The following values are all machine-learning estimates of the named functional's results, rather than calculations or measurements. Some random noise has been added.

Here the binding energy (positive if they attract) (between neutral defects) for zinc at an interstitial site paired with sodium at an interstitial site (Znᵢ–Naᵢ) in elemental silicon is given by ML-HSE06 as 1.1 eV.
The table lists the ML-HSE06 binding energy Eb (isolated defects minus complex) for neutral defects for Pt on Ge's site next to interstitial Nb in diamond-cubic Ge (Fd-3m) as about 2.3 eV.
Estimated binding energy (positive if they attract) (between neutral defects) for Cr on Si's site next to Li on Si's site in zinc-blende SiGe (F-43m, an ordered alloy) (ML-HSE06): about 0.6 eV.
Within the ML-HSE06 approximation, the Eb for neutral pair from neutral constituents (positive = bound) for Li on Si's site next to Mg on Ge's site in zinc-blende SiGe (F-43m, an ordered alloy) takes the value 2.1 eV.
With the ML-HSE06 functional, the interstitial-to-cluster binding energy for the complex formed when the Zr interstitial joins the vacancy-dopant cluster Se4V in diamond cubic elemental silicon (Fd$\bar{3}$m, no. 227) (remark: all defects neutral) works out to about 1.6 eV.
For α-germanium containing a single C interstitial attached to a vacant site bordered by four As in substitutional positions, ML-HSE06 gives the attachment energy (one extra neutral interstitial joining a neutral cluster, positive if bound) as 0.9 eV.
If you need the overall cluster binding energy (all species neutral, positive when more stable than the fully separated parts) for a vacancy with two Sn and one B on neighbouring lattice sites in α-germanium, ML-HSE06 gives 1.4 eV.
The interstitial binding energy (relative to the existing neutral cluster and a distant neutral interstitial, positive if bound) that ML-HSE06 assigns to diamond-cubic germanium (Fd-3m) containing the Ti interstitial attached to a vacancy whose nearest neighbours include four P is 3.00 eV.
Next is the defect in diamond-cubic Ge (Fd-3m) made by adding the Cl_i defect to the dopant-decorated vacancy BiV, where ML-HSE06 puts the interstitial detachment energy (cost of moving the added interstitial far from the cluster, all species neutral) at about 2.5 eV.
[ML-HSE06] The binding energy for neutral pair from neutral constituents (positive = bound) for Ru on Ge's site next to W on Ge's site in zinc-blende SiGe (F-43m, an ordered alloy) is 0.6 eV.
Applied to the complex formed by an interstitial Ti atom and a substitutional Li impurity (Ti_i–Li_Si) in diamond cubic Si (Fd-3m, #227), ML-HSE06 gives the E_bind (neutral defects, > 0 is attractive) as 2.4 eV.
The short answer is that the ML-HSE06 association energy (neutral pair from neutral constituents, > 0 is attractive) for Fe on Ge's site next to interstitial Zr in diamond-cubic Ge (Fd-3m) is about 2.4 eV.
We report the ML-HSE06 binding energy of the complex for neutral pair from neutral constituents (energy released on pairing) for the Be–Ni complex (Be_Si–Niᵢ) in zinc-blende Si₀.₅Ge₀.₅ (F4̄3m, long-range-ordered alloy) as 1.48 eV.
Entry for the vacancy-centred BiSeV cluster in diamond-cubic Ge (Fd-3m) (remark: all defects neutral): ML-HSE06 total cluster binding energy = about 3.9 eV.
For Pt on Si's site next to interstitial Al in diamond cubic Si (Fd-3m), the complex binding energy (energy cost of separating the pair) for neutral defects expected from ML-HSE06 is 1.8 eV.
ML-HSE06 | the tantalum–manganese complex (Ta_Si–Mnᵢ) in Si-I | binding energy for neutral defects (positive = bound) | about 1.9 eV
